Estimated by a model fitted to DFT

Fm-3m K2Pt(111) with a Fm-3m PaN(100) overlayer; ML-predicted r2SCAN+rVV10 (remark: this method failed a lab check: work of separation); W_sep: 1.22 J m⁻²